Surrogate-model predictions for materials that may not exist (not simulated directly).

Crystal & Functional & Remark & Work of separation [J/m²] \\
\hline
Ni(111) on V-ended SrVO3(001) (cubic perovskite structure) & ML-r²SCAN+rVV10 & this method failed a lab check & 1.91 \\
CoAl (110) coating on B-terminated ReB$_{2}$ (0001) & ML-r²SCAN+rVV10 & this method failed a lab check & 3.34 \\
Nb (110) coating on NbN (001) & ML-r²SCAN+rVV10 & this method failed a lab check & 3.21 \\
NiAl (110) coating on TiAl-terminated Ti$_{3}$AlC (001) & ML-r²SCAN+rVV10 & this method failed a lab check & 2.93 \\
Ni (001) coating on Nb$_{2}$C (01$\bar{1}$1) & ML-r²SCAN+rVV10 & this method failed a lab check & 4.36 \\
Ni (001) coating on PtSi (011) & ML-r²SCAN+rVV10 & this method failed a lab check & 3.62 \\
Ni (111) coating on Al$_{2}$SiO$_{5}$ (001) & ML-r²SCAN+rVV10 & this method failed a lab check & 1.08 \\
Zn (0001) coating on Ti-terminated Ti$_{2}$GaC (0001) & ML-r²SCAN+rVV10 & this method failed a lab check & 3.51 \\
TiAl(101) on SrO(001) (rock salt structure) & ML-r²SCAN+rVV10 & this method failed a lab check & 1.08 \\
TiN (001) coating on Pd$_{2}$Si (10$\bar{1}$1) & ML-r²SCAN+rVV10 & this method failed a lab check & 1.68 \\
Au (001) coating on TaSi$_{2}$ (11$\bar{2}$1) & ML-r²SCAN+rVV10 & this method failed a lab check & 2.82 \\
Zn (0001) coating on SrF$_{2}$ (111) & ML-r²SCAN+rVV10 & this method failed a lab check & 0.36 \\